Estimated by a model fitted to DFT

wurtzite GaN, La_Ga-Fe_i complex / ML-predicted HSE06 (remark: shallow levels aren't counted) / +2/+1 transition level relative to the CBM (downward): 2.19 eV
alpha-Al2O3, beryllium in place of one aluminum atom paired with fluorine replacing an oxygen atom / estimated HSE06 (remark: shallow levels aren't counted) / transition level above valence band (0/-2): 7.96 eV
zinc-blende GaAs, fluorine interstitial paired with an extra, interstitial iron atom / ML-predicted HSE06 / E_B (neutral): 1.25 eV
β-Ga2O3 [C2/m], interstitial Li directly beside the I-on-O substitution / surrogate HSE06 / binding energy, neutral complex from neutral partners: -0.24 eV
SnO2 [P42/mnm], Cu(i) with charge +3, rutile / surrogate r2SCAN / diffusion barrier: 0.5 eV
bulk hexagonal BN, tin replacing a boron atom paired with a W_B substitution / surrogate HSE06 / energy lowering upon pairing, Sn_B(-1) + W_B(+1) → Sn_B–W_B(0): 1.78 eV
wurtzite ZnO, diffusing Mo interstitials in charge state +2 / surrogate r2SCAN / migration enthalpy: 0.98 eV
Si-I, As at a substitutional site adjacent to an interstitial vanadium atom / ML-predicted HSE06 (remark: shallow levels aren't counted) / transition level above valence band (+2/+1): 0.54 eV
AlAs, Lu on the Al site paired with a Al vacancy in charge state -3, zinc-blende / ML-predicted HSE06 / migration barrier: 2.19 eV
α-quartz SiO2 [P3221], nearest-neighbor pair of a N interstitial and a vacant Si site / surrogate HSE06 / binding energy (attraction positive) for v_Si(0) + N_i(-1) → v_Si–N_i(-1): 4.91 eV
rock-salt MgO, In_Mg substitutional defect adjacent to one Mg atom in an interstitial position / ML-HSE06 (remark: shallow levels aren't counted) / thermodynamic +2/+1 level above the valence band: 4.94 eV
4H-SiC, Co interstitial beside substitutional As on the Si sublattice / ML-estimated HSE06 / binding energy evaluated at mid-gap: -0.56 eV
bixbyite In2O3, K on In's site next to Se on O's site / ML-HSE06 (remark: shallow levels aren't counted) / 0/-2 level relative to the VBM: 2.26 eV
C [Fd-3m], vacancy-mediated Se_C (V_C partner) carrying total charge -2, diamond-cubic / ML-predicted r2SCAN / migration barrier: 8.89 eV
cubic Y2O3, 1NN complex of a single Si atom replacing O with Na at a site normally held by Y / ML-estimated HSE06 / binding energy for Na_Y(-2) + Si_O(+4) → Na_Y–Si_O(+2): 3.73 eV
molybdenite (MoS2) [P63/mmc], Nb_Mo-Ta_Mo complex / ML-predicted HSE06 (remark: shallow levels aren't counted) / -1/-2 thermodynamic level (from VBM): 0.36 eV